Crystal & Symmetry & Case & Method & Remark & Result \\
\hline
cubic CuIr₇ & Fm3̄m & - & ML-r2SCAN & - & estimated band gap E_g 0.00 eV \\
orthorhombic Cd₄OSe₃ & Pbcn & - & ML-r2SCAN+rVV10 & - & isotope-pure κ_ph at T = 300 K, averaged over directions (BTE, r2SCAN) 1.24 W/(m K) \\
amorphous Si48B36Mg16 oxide & - & - & ML-r2SCAN+rVV10 & a learned potential made the glass & formation energy relative to the pure elements -2.81 eV atom⁻¹ \\
Pd & Fm-3m & dilute Ti solute & ML-r2SCAN & - & solution enthalpy referenced to the pure solute element -3.23 eV \\
orthorhombic Sc₂Hf₃BAsO₁₃ & Cmcm & - & ML-HSE06, on the structure from r2SCAN & - & high-frequency dielectric constant ε_∞ 4.03 \\
hexagonal Ba₃BO₃As & P6₃/mmc & C substitutional on O (CO) & ML-DD-RSH-CAM & further charges may be stable & trap level E_t − E_v (0/-) 1.33 eV \\
TiBaF6 & R-3 & (11-26) surface & ML-r2SCAN & - & surface energy per unit area 0.35 J/m² \\
VIr/Si (111) stack & - & - & ML-r2SCAN with HSE06 band edges & this method failed a lab check & n-type Schottky barrier height 0.61 eV \\
amorphous B₇₁N₁₀P₁₉ (density 2.705 g/cm³) & - & - & ML-r2SCAN+rVV10 & a learned potential made the glass & Young's modulus (Y) 324 GPa \\
orthorhombic Ga₃Al₄SiP₉ & Pnma & Mg substitutional on Al (MgAl) & ML-r2SCAN+rVV10 with HSE06 band edges & further charges may be stable & trap level E_t − E_v (0/-) 0.09 eV \\
P4mm BaTiO3(100) on C2/m Ni3Sn4(001) & - & - & ML-r2SCAN+rVV10 & this method failed a lab check & interface separation energy 1.27 J/m² \\
amorphous Ge₂₀Se₇₅Si₅ & - & - & ML-r2SCAN+D3 & a learned potential made the glass & energy of formation (E_form) -0.16 eV atom⁻¹ \\
monoclinic TaCoO₄ & C2/m & (111) surface plane, from the bulk band edges & ML-HSE06 & - & ionization energy 8.15 eV \\
β-(AlₓGa₁₋ₓ)₂O₃ (x = 0.625)–β-(AlₓGa₁₋ₓ)₂O₃ (x = 0.25) heterointerface on β-AlGaO₃(2̄01) & - & - & an ML model of a dielectric-dependent hybrid + spin-orbit coupling & this method failed a lab check & valence band discontinuity ΔE_v (positive if higher in β-Al₁.₂₅Ga₀.₇₅O₃) -0.27 eV \\
orthorhombic ordered Sn₀.₅Ge₀.₅S & Pmn2₁ & (010) surface plane, from the bulk band edges & ML-HSE06 & - & ionization energy 4.91 eV \\
Y3Ga5ZrO14 & P321 & - & ML-r2SCAN+U and HSE06 & - & static dielectric constant κ 25.3 \\
AlBi2Au8 & Pna21 & - & ML-r2SCAN & - & estimated band gap E_g 0.00 eV \\
monoclinic calcium pyrovanadate (Ca₂V₂O₇) & C2/m & Si substitutional on vanadium (Si_V) & ML-HSE06 & further charges may be stable & trap level E_t − E_v (0/-) 1.40 eV \\
tetragonal AuAg₅F₂ & I4/mmm & - & ML-HSE06 & - & estimated band gap E_g 0.00 eV \\
monoclinic V₄CoNiO₁₂ & C2 & - & ML-r2SCAN+U, with HSE06's ε∞ & - & static dielectric constant κ 8.6 \\
Ru (101̄1)–single-layer GaSe interface & - & - & ML-r2SCAN+rVV10 with HSE06 band edges & this method failed a lab check & n-type Schottky barrier height 0.96 eV \\
ZrTi3SiN6 & I-4m2 & - & ML-HSE06 & - & estimated band gap E_g 0.00 eV \\
VCoSi/AlGaN₂ (101̄0) stack & - & - & ML-r2SCAN with HSE06 band edges & this method failed a lab check & n-type Schottky barrier height 1.68 eV \\
Mg2NiIn & P4/mmm & (110) surface & ML-RPBE & - & DFT-RPBE adsorption energy E_ads of H -0.36 eV \\
tetragonal In₂SrBa₂O₆ & I4/mmm & temperature: 300 K & ML-r2SCAN & - & lattice contribution to thermal conductivity in the isotopically pure limit 2.43 W/(m K) \\
Tb6Pd4Pt2O21 & P21 & - & ML-r2SCAN & - & isotope-pure κ_ph at T = 300 K, averaged over directions (BTE, r2SCAN) 5.5 W/(m K) \\
monoclinic Ta₃K₂Cl₉ & C2/m & neutral vacant Ta site (VTa), Ta-rich limit & ML-r2SCAN+rVV10 & - & ΔE_f 3.34 eV \\
a-LuYO₃ on a GaN substrate & - & - & ML-r2SCAN with hybrid band edges & a learned potential made the glass; this method failed a lab check & conduction band offset (LuYO₃ relative to GaN) 1.32 eV \\
rhombohedral Co₈RhSc₃ & R3m & - & ML-r2SCAN & - & formation energy per atom -0.26 eV atom⁻¹ \\
I4/mmm Pt₂Si (112) contact on Fm3̄m SrF₂ (111) & - & - & ML-r2SCAN+rVV10 with HSE06 band edges & this method failed a lab check & n-type Schottky barrier height 3.85 eV \\
WPdAg & I4mm & - & ML-r2SCAN & - & compression modulus 185 GPa \\
I4̄2d SiO₂ (110) grown on Pnnm InS (101) & - & - & ML-r2SCAN+rVV10 with HSE06 band edges & - & valence band discontinuity ΔE_v (positive if higher in SiO₂) -3.38 eV \\